Output of a DFT surrogate (not simulated directly):

| Formula | Symmetry | Functional | Remark | Result |
|---|---|---|---|---|
| monoclinic Nb3RbSe3 | P2_1/m | ML-r²SCAN | - | plasma frequency 1.7 eV |
| Ge–Hf–Zr–O glass (20.3 at.% Ge, 9 at.% Hf, 4 at.% Zr and 66.7 at.% O) | - | ML-r²SCAN+rVV10 | a learned potential made the glass | Young's modulus 83 GPa |